## amorphous Y28.6Mg6.5La3.7Si2O59.1
an ML model of a learned potential results
density ρ: 4.79 g cm⁻³

## amorphous Sb41Al32Mg27 oxide
an ML model of a learned potential results
density ρ: 3.92 g cm⁻³

## amorphous Ta11.3Si11Al7.3Sc3.7O66.7
an ML model of a learned potential results
density ρ: 4.35 g cm⁻³

## amorphous Mg24Ti10.3Si7O58.7
an ML model of a learned potential results
density ρ: 3.28 g cm⁻³